Output of a DFT surrogate for known or invented materials.

Compound & Space group & Method & Remark & Result \\
\hline
CaInBO4 & Cmcm & ML-r2SCAN & - & distance to the next valence band 0.19 eV \\
SrNiIrBe$_{2}$ & C2/m & ML-r2SCAN & - & rms Fermi velocity 4.9 ×10⁵ m/s \\
V$_{5}$P$_{13}$ & Cmmm & ML-r2SCAN & - & transverse sound speed 5.0 km/s \\
Li$_{3}$Ta$_{3}$V$_{7}$Si$_{6}$Ge$_{3}$ & R-3m & ML-r2SCAN & - & interband ε2 (2 eV) 20 \\
NbZnCu$_{2}$Hg$_{8}$Rh$_{2}$ & C2/m & ML-r2SCAN & - & longitudinal sound speed 3.0 km/s \\
Rb₂NaBiF₆ & P2₁/c & ML-r2SCAN & - & electron density of states mass 3 m_e \\
Sc5NbZn2 & I4/mmm & ML-r2SCAN & - & mean interband ε2 from 800 to 2500 nm 38 \\
Sr2CoBaO6 & P4/mmm & ML-r2SCAN+U & - & absorption of a small sphere in water (400 to 700 nm) 29 μm²/μm³ \\
La$_{4}$N$_{2}$O$_{3}$ & Pnma & ML-r2SCAN+rVV10 and r2SCAN & - & hole Frohlich coupling 3 \\
RbBaBO$_{3}$ & C2/c & ML-r2SCAN & - & r2SCAN gap without the coupling 3.9 eV \\
Tl$_{2}$PbHfS$_{4}$ & C2/c & ML-r2SCAN+rVV10 and r2SCAN & - & strongest infrared line's intensity 1077 km/mol \\
RbBa2NbO5 & Immm & ML-r2SCAN with spin–orbit coupling & - & conduction spin splitting coefficient α 0.000 eV Å \\
Sr$_{4}$BiSbO & I4mm & ML-r2SCAN+rVV10 and r2SCAN & - & hole Frohlich coupling 1.3 \\
Be$_{4}$As$_{2}$Te & P4$_{2}$/nmc & ML-r2SCAN & - & hole density of states mass 1.1 m_e \\
film of NdS(100) on tetragonal ZrO$_{2}$(001) & - & ML-r2SCAN+rVV10 with HSE06 band edges & this method failed a lab check; 4f levels left out & hole barrier 5.0 eV \\
Sc5Pt4In & P4/mmm & ML-r2SCAN & - & interband ε2 (3 eV) 5.4 \\